Learned estimates of DFT results for materials that may not exist (not calculations)

ML-r²SCAN run on hexagonal Rh-Mn-Pd compound RhMnPd6 (P-6m2, hexagonal) finished: maximum integrated spin magnetization within an atomic sphere = 4.18 μB
ML-r²SCAN run on tetragonal Hf-V-Ga compound Hf2VGa (P4/mmm, tetragonal) finished: maximum integrated spin magnetization within an atomic sphere = 1.91 μB
ML-r²SCAN run on tetragonal Ti5N2Ir (I4/mmm, tetragonal) finished: maximum integrated spin magnetization within an atomic sphere = 0.32 μB
ML-r²SCAN run on CuNb(WO4)2 (P-1) finished: maximum integrated spin magnetization within an atomic sphere = 0.50 μB
ML-r²SCAN+U run on orthorhombic copper aluminum rhodium oxide (Cu8Al15RhO32) (Cmc21, orthorhombic) finished: maximum integrated spin magnetization within an atomic sphere = 0.76 μB
ML-r²SCAN run on Zr2Ta3Cu (P63/mmc) finished: maximum integrated spin magnetization within an atomic sphere = 0.16 μB
ML-r²SCAN+U run on rhombohedral zinc nickel oxide (ZnNi4O8) (R-3m, rhombohedral) finished: maximum integrated spin magnetization within an atomic sphere = 1.69 μB
ML-r²SCAN+rVV10 run on monoclinic potassium plutonium chromium telluride (K3Pu2CrTe6) (C2/m, monoclinic) finished: maximum integrated spin magnetization within an atomic sphere = 4.67 μB